Properties predicted by machine learning for materials that may not exist (not calculations).

At the ML-hybrid DFT (HSE06) level, Mn2(VO4)3 (R-3) shows an estimated electronic band gap of 1.05 eV.
At the ML-hybrid DFT (HSE06) level, C10H14Y2O6S2 (P2_1/c) shows an estimated electronic band gap of 4.84 eV.